Surrogate-model predictions

- 4H-SiC, Pt<sub>C</sub>-Al<sub>Si</sub>: surrogate DFT-HSE06 binding energy E<sub>b</sub> for (Al<sub>Si</sub>–Pt<sub>C</sub>)<sup>-</sup> formed from Al<sub>Si</sub><sup>-</sup> + Pt<sub>C</sub><sup>0</sup> (energy released on pairing) 0.42 eV
- ferroelectric orthorhombic HfO<sub>2</sub>, S<sub>O</sub>-La<sub>Hf</sub>: ML-estimated DFT-HSE06 binding energy E<sub>b</sub> for (La<sub>Hf</sub>–S<sub>O</sub>)<sup>3+</sup> formed from La<sub>Hf</sub><sup>-</sup> + S<sub>O</sub><sup>4+</sup> (energy released on pairing) 1.21 eV
- Si, Mn<sub>i</sub>-Pt<sub>Si</sub>: ML-estimated DFT-HSE06 binding energy E<sub>b</sub> for (Pt<sub>Si</sub>–Mn<sub>i</sub>)<sup>2+</sup> formed from Pt<sub>Si</sub><sup>0</sup> + Mn<sub>i</sub><sup>2+</sup> (energy released on pairing) 0.9 eV
- monoclinic Ga<sub>2</sub>O<sub>3</sub>, Si<sub>O</sub>-Fe<sub>Ga</sub>: surrogate DFT-HSE06 binding energy E<sub>b</sub> for (Fe<sub>Ga</sub>–Si<sub>O</sub>)<sup>+</sup> formed from Fe<sub>Ga</sub><sup>0</sup> + Si<sub>O</sub><sup>+</sup> (energy released on pairing) 0.78 eV
- monoclinic ZrO<sub>2</sub> (P2<sub>1</sub>/c), defect pair of a vanadium interstitial defect and an yttrium substitutional on zirconium: ML-DFT-HSE06 binding energy E<sub>b</sub> for Fermi energy at mid-gap (energy released on pairing) 0.61 eV
- alpha-Al2O3 (R-3c), N on O's site next to Na on Al's site: surrogate DFT-HSE06 binding energy E<sub>b</sub> for neutral pair from neutral constituents (energy released on pairing) 2.51 eV
- zinc-blende InP (F-43m), Al on In's site next to Ga on P's site: ML-predicted DFT-HSE06 binding energy E<sub>b</sub> for (Al<sub>In</sub>–Ga<sub>P</sub>)<sup>-</sup> formed from Al<sub>In</sub><sup>0</sup> + Ga<sub>P</sub><sup>-</sup> (energy released on pairing) 0.11 eV